Calculated results with some random noise added

{"formula": "monoclinic Al₂O₃", "sg": "No. 12", "case": "magnesium interstitial migration, θ-phase, charge state +2", "xc": "approximate r²SCAN", "migration barrier (along [0 1 0]) [eV]": 0.27}
{"formula": "tetragonal HfSiO₄", "sg": "No. 141", "case": "boron-phosphorus pair (BSi–PSi)", "xc": "approximate HSE06", "transition level above valence band (+1/0) [eV]": 0.9}
{"formula": "HfZrO4", "sg": "Pc", "case": "La on Hf's site next to a vacancy of O, an ordered alloy", "xc": "approximate HSE06", "transition level above valence band (+1/0) [eV]": 4.2}
{"formula": "hexagonal MoS₂", "sg": "No. 194", "case": "zinc interstitial migration, bulk 2H, charge state 0", "xc": "approximate r²SCAN", "migration barrier (within the (0 0 1) plane) [eV]": 1.23}
{"formula": "orthorhombic Si₂N₂O", "sg": "No. 36", "case": "chlorine interstitial migration, orthorhombic, charge state -1", "xc": "approximate r²SCAN", "migration barrier (along [0 0 1]) [eV]": 0.66}
{"formula": "zircon (ZrSiO₄)", "case": "fluorine-lanthanum pair (FO–LaZr)", "xc": "approximate HSE06", "remark": "F_O–La_Zr(-2) has rearranged away from the named sites; the host may rearrange around F_O–La_Zr(-2); the host may rearrange around F_O(-1)", "binding energy (positive if they attract) (F_O(-1) + La_Zr(-1) → F_O–La_Zr(-2)) [eV]": -0.16}
{"formula": "β-Ga₂O₃", "case": "indium-sulfur pair (InGa–SO)", "xc": "approximate HSE06", "remark": "In_Ga–S_O(+4) may not be converged; S_O(+4) may not be converged; the host may rearrange around S_O(+4)", "binding energy (positive if they attract) (Fermi level at the host's own trapped hole's level) [eV]": -0.3}
{"formula": "tetragonal SrTiO3", "sg": "I4/mcm", "case": "Mg on Ti's site next to a vacancy of Sr", "xc": "approximate HSE06", "remark": "sensitive to the host's soft mode; the perfect host can distort, which the reference lacks; the host may rearrange around Mg_Ti–v_Sr(0); Mg_Ti–v_Sr(-4) may not be converged", "transition level above valence band (0/-4) [eV]": 1.02}
{"formula": "polar orthorhombic HfO₂", "sg": "No. 29", "case": "carbon-yttrium pair (CO–YHf)", "xc": "approximate HSE06", "remark": "the host may rearrange around C_O–Y_Hf(+3); the host may rearrange around C_O(+4)", "binding energy (positive if they attract) (C_O(+4) + Y_Hf(-1) → C_O–Y_Hf(+3)) [eV]": 0.52}
{"formula": "monoclinic InGaZnO₄", "sg": "No. 10", "case": "zinc-zinc pair (ZnGa–ZnGa), an ordered alloy", "xc": "approximate HSE06", "binding energy (positive if they attract) (Zn_Ga(-1) + Zn_Ga(-1) → Zn_Ga–Zn_Ga(-2)) [eV]": -0.13}
{"formula": "tetragonal TiO₂", "sg": "No. 141", "case": "migration of the Cl_O–V_O pair, anatase, charge state +3", "xc": "approximate r²SCAN", "remark": "The r2SCAN search in 96 sites also met a path whose top is at only about 1.5 eV", "migration barrier (in all three dimensions) [eV]": 1.51}
{"formula": "AlN", "sg": "P63mc", "case": "Mg migration by the vacancy mechanism, wurtzite, on Al's site, paired with a vacancy of Al, charge -4", "xc": "approximate HSE06", "remark": "The guest and the vacancy have formal charges of one sign, so they may repel, and be kept together only by the definition", "migration barrier (within the (0 0 1) plane) [eV]": 2.6}
{"formula": "monoclinic ZrO2", "sg": "P21/c", "case": "vacancy of Zr next to interstitial H", "xc": "approximate HSE06", "remark": "the host may rearrange around v_Zr–H_i(0)", "transition level above valence band (0/-3) [eV]": 2.04}
{"formula": "cubic C", "sg": "No. 227", "case": "aluminum-silicon pair (AlC–SiC)", "xc": "approximate HSE06", "binding energy (positive if they attract) (between neutral defects) [eV]": -1.96}
{"formula": "zinc-blende SiGe", "case": "phosphorus-phosphorus pair (PGe–PSi), an ordered alloy", "xc": "approximate HSE06", "remark": "P_Ge–P_Si can rearrange into a lower defect", "transition level above valence band (+1/0) [eV]": 0.46}
{"formula": "beta-Si₃N₄", "case": "hafnium-phosphorus pair (HfSi–PSi)", "xc": "approximate HSE06", "remark": "some electrons of Hf_Si(-2) may be the host's own", "binding energy (positive if they attract) (Hf_Si(-2) + P_Si(-1) → Hf_Si–P_Si(-3)) [eV]": 1.55}
{"formula": "wurtzite ZnO", "case": "sulfur-sulfur pair (SO–SO)", "xc": "approximate HSE06", "binding energy (positive if they attract) (Fermi level at mid-gap) [eV]": 0.01}
{"formula": "c-Si", "case": "zinc-nickel pair (Zn_Si–Niᵢ)", "xc": "approximate HSE06", "binding energy (positive if they attract) (Fermi level at mid-gap) [eV]": 0.69}
{"formula": "diamond-cubic Ge", "sg": "No. 227", "case": "boron-silicon pair (BGe–SiGe)", "xc": "approximate HSE06", "binding energy (positive if they attract) (Fermi level at mid-gap) [eV]": -0.04}
{"formula": "4H-SiC", "sg": "P63mc", "case": "F on C's site next to Ti on Si's site", "xc": "approximate HSE06", "binding energy (positive if they attract) (Fermi level at mid-gap) [eV]": 1.07}
{"formula": "α-quartz SiO₂", "sg": "No. 154", "case": "nitrogen-tin pair (NO–SnSi)", "xc": "approximate HSE06", "binding energy (positive if they attract) (N_O(0) + Sn_Si(0) → N_O–Sn_Si(0)) [eV]": 0.12}
{"formula": "CaF2", "sg": "Fm-3m", "case": "vacancy of F next to a vacancy of F", "xc": "approximate HSE06", "binding energy (positive if they attract) (v_F(-1) + v_F(0) → v_F–v_F(-1)) [eV]": 0.78}
{"formula": "rhombohedral YOF", "sg": "No. 166", "case": "gold interstitial migration, rhombohedral, charge state +1", "xc": "approximate HSE06", "migration barrier (within the (0 0 1) plane) [eV]": 1.83}
{"formula": "wurtzite GaN", "case": "fluorine-magnesium pair (FN–MgGa)", "xc": "approximate HSE06", "binding energy (positive if they attract) (Fermi level at the conduction band's bottom) [eV]": 0.92}
{"formula": "wurtzite BeO", "sg": "No. 186", "case": "lithium-vacancy pair (LiBe–VO)", "xc": "approximate HSE06", "remark": "Li_Be–v_O(-3) is lower with its parts further apart", "binding energy (positive if they attract) (Li_Be(-1) + v_O(-2) → Li_Be–v_O(-3)) [eV]": -1.08}
{"formula": "BN", "sg": "F-43m", "case": "C on B's site next to a vacancy of N", "xc": "approximate HSE06", "remark": "C_B–v_N can rearrange into a lower defect; v_N can rearrange into a lower defect", "binding energy (positive if they attract) (C_B(+1) + v_N(+1) → C_B–v_N(+2)) [eV]": 0.53}
{"formula": "α-quartz GeO₂", "sg": "No. 152", "case": "hafnium-vacancy pair (HfGe–VGe)", "xc": "approximate HSE06", "remark": "Hf_Ge–v_Ge(-2) can rearrange into a lower defect; Hf_Ge–v_Ge(-4) may not be converged", "transition level below conduction band (-2/-4) [eV]": 0.73}
{"formula": "cuprite (Cu₂O)", "case": "zinc-vacancy pair (ZnCu–VO)", "xc": "approximate HSE06", "transition level above valence band (+1/0) [eV]": 1.24}
{"formula": "C-type Y₂O₃", "case": "fluorine-hafnium pair (FO–HfY)", "xc": "approximate HSE06", "transition level above valence band (+2/0) [eV]": 4.7}
{"formula": "Y3Al5O12", "sg": "Ia-3d", "case": "C migration by the interstitial mechanism, garnet, charge +4", "xc": "approximate HSE06", "migration barrier (in all three dimensions) [eV]": 1.76}
{"formula": "c-In₂O₃", "case": "nitrogen-zirconium pair (NO–ZrIn)", "xc": "approximate HSE06", "remark": "N_O–Zr_In(+5) may not be converged; N_O–Zr_In(+3) has rearranged away from the named sites", "transition level above valence band (+5/+3) [eV]": 0.77}
{"formula": "zinc-blende GaAs", "case": "copper-vacancy pair (CuGa–VAs)", "xc": "approximate HSE06", "remark": "v_As can rearrange into a lower defect", "binding energy (positive if they attract) (Fermi level at mid-gap) [eV]": 1.54}